Calculated results with some random noise added

Crystal	System	Method	Remark	Depth of the +2/+1 level below the CBM [eV]
monoclinic HfO2	Nb on Hf's site next to Sr on Hf's site	approximate HSE06	the host may rearrange around Nb_Hf–Sr_Hf(+2); a lower state of Nb_Hf–Sr_Hf(+2) may be missing; the host may rearrange around Nb_Hf–Sr_Hf(+1)	5.31